Learned estimates of DFT results for materials that may not exist (not calculations)

According to ML-r2SCAN, the Pt_Te + Te_Pt antisite pair in Co3PtTe8 [C2/m] (charge: 0) has an energy to exchange two nearby atoms of 1.8 eV. According to ML-r2SCAN, the As_Pt + Pt_As antisite pair in BaPtAs [I41md] (charge: 0) has an energy to exchange two nearby atoms of 1.3 eV.